Machine-learning estimates, not calculations

Within ML-estimated HSE06, a copper atom at an interstitial site next to interstitial copper in bixbyite In2O3 (remark: shallow levels aren't counted) is found to have a +4/+3 level, VBM-referenced of 0.74 eV.
Within estimated HSE06, P on the Si site beside Bi substituting for Ge in zinc-blende SiGe (space group F-43m) (an ordered alloy) is found to have a neutral-state association energy of 0.5 eV.
C on Se's site next to Nb on W's site in bulk 2H-WSe2 was studied in ML-HSE06, where its pair binding energy (C_Se(0) + Nb_W(-1) → C_Se–Nb_W(-1)) equals -0.04 eV.
Within surrogate r2SCAN, Y_Ga–V_Ga pair [-3] in GaP (zinc-blende) is found to have an activation energy for migration of 2.33 eV.
Interstitial Li next to interstitial Li in wurtzite GaN (space group P63mc) was studied in ML-HSE06, where its binding energy (positive if they attract) (Li_i(+1) + Li_i(+1) → Li_i–Li_i(+2)) equals -0.29 eV.
An interstitial Mn atom and the In vacancy side by side in zinc-blende InP (space group F-43m) was studied in surrogate HSE06 (remark: shallow levels aren't counted), where its ε(0/-1) measured down from the conduction band edge equals 0.69 eV.
P on Si's site next to interstitial Co in diamond cubic Si was studied in estimated HSE06, where its binding energy for E_F pinned at mid-gap equals -0.53 eV.
Within ML-HSE06, Fe at a site normally held by Al and the Ti-on-Al substitution on neighbouring sites in wurtzite AlN (space group P63mc) is found to have a pair binding energy (Fe_Al(-1) + Ti_Al(0) → Fe_Al–Ti_Al(-1)) of 0.35 eV.
Within estimated HSE06, Se replacing a S atom beside Ga on the Zn site in zinc-blende ZnS is found to have a neutral complex dissociation energy of 0.2 eV.
Within estimated HSE06, a complex of an extra, interstitial Cr atom and a K_i interstitial in ceria (CeO2) (remark: shallow levels aren't counted) is found to have a ε(+2/+1) − E_V of 2.87 eV.
The nearest-neighbour pair of interstitial H and one Cu atom in an interstitial position in α-Al2O3 was studied in surrogate HSE06 (remark: shallow levels aren't counted), where its E(+3/+2) − E_VBM equals 2.17 eV.
Within estimated HSE06, one Pt atom in place of a host C atom and a single O atom replacing C on neighbouring sites in zinc-blende SiC is found to have a charge-neutral pair binding energy of 2.58 eV.
In on C's site next to interstitial vanadium (V, which isn't a vacancy) in C (space group Fd-3m) was studied in estimated HSE06, where its association energy ((In_C-vanadium_i)^- formed from In_C^- + vanadium_i^0, energy cost of separating the pair) equals 1.52 eV.
Within ML-estimated HSE06, the nearest-neighbour configuration of a single Be atom replacing Zn and a single P atom replacing O in zincite (ZnO) (remark: shallow levels aren't counted) is found to have a +5/+4 ionization level above the VBM of 0.17 eV.
Within estimated HSE06, substitutional Mo on the Zr site directly beside one Sc atom in place of a host Zr atom in monoclinic ZrO2 is found to have a binding energy (positive if they attract) (Mo_Zr(+2) + Sc_Zr(-1) → Mo_Zr–Sc_Zr(+1)) of 0.53 eV.
Within ML-estimated HSE06, the nearest-neighbour configuration of Ga at an interstitial site and a single Ga interstitial in β-Ga2O3 (space group C2/m) is found to have a complex binding energy for total charge 0 of 0.69 eV.